# Learned estimates of DFT results for real and hypothetical materials

MnNi2RhN (P4/mmm) was studied in ML-PBEsol, where its resistivity ρ at 300 K equals 40.4 uOhm cm.
Within ML-r2SCAN, SnAgCa (Imm2, No. 44) is found to have a resistivity ρ at 300 K of 32.7 uOhm cm.